Machine-learning estimates, not calculations

ML-HSE06 hybrid DFT gives B on Hf's site next to W on Hf's site in HfZrO4 in Pc (an ordered alloy) (remark: shallow levels aren't counted) a transition level ε(4+/3+) measured from the VBM of 0.22 eV.
estimated HSE06 hybrid DFT predicts that a beryllium–molybdenum defect pair (Be_{Hf}–Mo_{Hf}) in m-HfO₂ has an Eb (Be_{Hf}²⁻ + Mo_{Hf}⁻ -> (Be_{Hf}-Mo_{Hf})³⁻, energy released on pairing) of -0.21 eV.
ML-predicted HSE06 hybrid DFT predicts that a calcium–cadmium defect pair (Ca_{In}–Cd_{In}) in zincblende InP in F4̄3m, no. 216 has an Eb (neutral defects, energy released on pairing) of 0.1 eV.
estimated HSE06 hybrid DFT predicts that a magnesium–chlorine defect pair (Mg_{Si}–Clᵢ) in zircon-type HfO₄Si (remark: shallow levels aren't counted) has a transition level ε(+/0) measured from the VBM of 1.14 eV.
ML-HSE06 hybrid DFT gives Cl on Si's site next to interstitial Cu in 4H-SiC in P63mc an Eb (Cl_{Si}³⁺ + Cuᵢ⁺ -> (Cl_{Si}-Cuᵢ)⁴⁺, energy released on pairing) of -1.1 eV.
estimated r2SCAN meta-GGA gives zirconium-vacancy-assisted migration of zirconium-site yttrium in rocksalt NZr a migration barrier of 4.09 eV.
surrogate HSE06 hybrid DFT gives a silver–silver defect pair (Ag_{C}–Ag_{C}) in diamond (C) (remark: shallow levels aren't counted) a transition level ε(0/-) measured from the VBM of 2.06 eV.
surrogate HSE06 hybrid DFT predicts that Sb on Si's site next to interstitial H in alpha-quartz SiO2 in P3221 (remark: shallow levels aren't counted) has a transition level ε(2+/0) measured from the VBM of 2.67 eV.
ML-estimated HSE06 hybrid DFT gives a beryllium–niobium defect pair (Be_{Ga}–Nb_{Ga}) in wurtzite GaN in P6₃mc, no. 186 (remark: shallow levels aren't counted) a transition level ε(0/-) measured from the VBM of 3.17 eV.
estimated HSE06 hybrid DFT gives a gallium–hafnium defect pair (Ga_{As}–Hf_{Ga}) in zincblende AsGa in F4̄3m, no. 216 an Eb (Ga_{As}²⁻ + Hf_{Ga}⁺ -> (Ga_{As}-Hf_{Ga})⁻, energy released on pairing) of 0.91 eV.
ML-estimated HSE06 hybrid DFT gives a beryllium–vacancy defect pair (Be_{Al}–V_{Al}) in alpha-Al₂O₃ in R3̄c, no. 167 (remark: shallow levels aren't counted) a transition level ε(+/0) measured from the VBM of 1.11 eV.
ML-predicted HSE06 hybrid DFT gives an aluminum–scandium defect pair (Al_{Ge}–Sc_{Ge}) in zincblende Si₀.₅Ge₀.₅ (chemically ordered alloy) an Eb (Al_{Ge}⁻ + Sc_{Ge}⁻ + h⁺ -> (Al_{Ge}-Sc_{Ge})⁻, energy released on pairing) of -0.03 eV.
surrogate HSE06 hybrid DFT predicts that Sb on Si's site next to interstitial vanadium (V, which isn't a vacancy) in diamond cubic Si in Fd-3m (remark: shallow levels aren't counted) has a transition level ε(2+/+) measured from the VBM of 0.63 eV.
ML-estimated r2SCAN meta-GGA gives I migration by the interstitial mechanism in TiO2 in P42/mnm (rutile, charge -1) a migration barrier of 1.37 eV.
estimated HSE06 hybrid DFT gives a molybdenum–titanium defect pair (Mo_{In}–Ti_{In}) in cubic In₂O₃ (remark: shallow levels aren't counted) a transition level ε(3+/2+) measured from the VBM of 2.07 eV.
estimated HSE06 hybrid DFT gives a phosphorus–yttrium defect pair (P_{Zr}–Y_{Zr}) in m-O₂Zr (remark: shallow levels aren't counted) a transition level ε(0/2-) measured from the VBM of 4.33 eV.